{"compound": "GaAs0.625Sb0.375/Al0.8125Ga0.1875As on GaAs(001)", "method": "ML-HSE06 + SOC", "remark": "this method failed a lab check", "valence-band offset (GaAs0.625Sb0.375 minus Al0.8125Ga0.1875As) [eV]": 1.0}
{"compound": "MgZnO (Mg content 12.5%)/GaN heterostructure, (0001) orientation, at the in-plane lattice constant of GaN", "method": "ML-HSE06 + SOC", "remark": "this method failed a lab check", "valence-band offset (Mg0.125Zn0.875O minus GaN) [eV]": 0.0}
{"compound": "CdSe/Cd0.875Mg0.125S0.3125Se0.6875 heterostructure, (001) orientation, at the in-plane lattice constant of Zn0.125Cd0.875Se", "method": "ML-HSE06 + SOC", "remark": "this method failed a lab check", "valence-band offset (CdSe minus Cd0.875Mg0.125S0.3125Se0.6875) [eV]": 0.2}
{"compound": "AlAsSb (Sb content 31.25%)/In0.5625Ga0.4375Sb0.9375P0.0625 heterostructure, (110) orientation, at the in-plane lattice constant of GaSb", "method": "ML-HSE06 + SOC", "remark": "this method failed a lab check", "valence-band offset (AlAs0.6875Sb0.3125 minus In0.5625Ga0.4375Sb0.9375P0.0625) [eV]": -0.8}